Estimates from a network trained on simulations for possibly hypothetical materials (not calculations)

When Ti$_{2}$CCl$_{2}$/single-layer TiS$_{3}$ is calculated with ML-r²SCAN+rVV10, the unrelaxed work of separation is 0.3 J/m².
We ran ML-r²SCAN+rVV10 on orthorhombic SrAl$_{2}$Te$_{4}$ (space group No. 66) (at 300 K) and found that its isotopically pure lattice thermal conductivity is 1.8 W/(m K).